Predictions of a model fitted to DFT for possibly hypothetical materials (not calculations):

| compound | symmetry | system | theory | remark | result |
|---|---|---|---|---|---|
| Bi3AsS6 | P-1 | - | ML-HSE06 | - | predicted E_gap 1.77 eV |
| Mn4Pd2O3F6 | P1 | - | ML-r2SCAN | - | predicted E_gap 0.11 eV |
| amorphous Ga15Nb5S80 (at.%) | - | - | ML-r²SCAN+rVV10 | a learned potential made the glass | density 2.63 g cm⁻³ |
| cobalt aluminum silicide Co4AlSi3 | R3 | - | ML-r2SCAN | - | plasma frequency 2.24 eV |
| Ca3NSb | P1 | Fe atom occupying a Ca lattice site (Fe_{Ca}) | ML-HSE06 | further charges may be stable | (0/-1) thermodynamic transition level above the valence band edge 1.22 eV |
| Ir | Fm-3m | dilute Y solute | ML-r2SCAN | - | heat of solution ΔH_sol from the pure element -0.72 eV |
| barium thallium zinc fluoride BaTl2ZnF8 | P-1 | - | ML-r2SCAN | - | electron effective mass 1.35 m_e |
| francium cobalt oxide Fr4CoO4 | C2/m | - | ML-r²SCAN+rVV10 | - | hole effective mass m_h* 14.6 m_e |